Predictions of a model fitted to DFT for possibly hypothetical materials (not first-principles results):

Cl3Cs2F3MgTl (No. 139); ML-DFT (r2SCAN); predicted bandgap: 0.47 eV